Surrogate-model predictions

Q: What does ML-HSE06 give for the N_O-Sc_Hf complex in baddeleyite-type HfO2 (remark: shallow levels aren't counted)?
A: The ε(+2/+1) − E_V is 1.68 eV.